Values estimated by a neural network (not calculations)

Calculations on tetragonal La4Pt3Al (space group I422) with ML-DFT (r2SCAN) yield a density of states at the Fermi energy of 0.79 per eV per atom.